# Output of a DFT surrogate

formula; space group; system; theory; frequency below which phonons contribute 90% of κ_L [cm-1]
Ag2 In1 O4 Y1; P-3m1, no. 164; at 300 K; ML-DFT (r2SCAN); 173
HgGa2S4; I-4; at 300 K; ML-r²SCAN+rVV10; 84
Au2 Se5 Sn2 Th1; C2/m, no. 12; at 300 K; ML-r²SCAN+rVV10; 99
Li4Be3(PO4)3F; P-43n; at 300 K; ML-DFT (r2SCAN); 150
Li1 P1 Ra1; P6_3/mmc, no. 194; at 300 K; ML-DFT (r2SCAN); 121
ordered Hg0.25Cd0.75Se; Pmn2_1, no. 31; at 300 K; ML-DFT (r2SCAN); 81
Ca1 Nb2 S4 Se2; C2/m, no. 12; at 300 K; ML-r²SCAN+rVV10; 123
Ag1 O2 Sc1; R-3m, no. 166; at 300 K; ML-DFT (r2SCAN); 282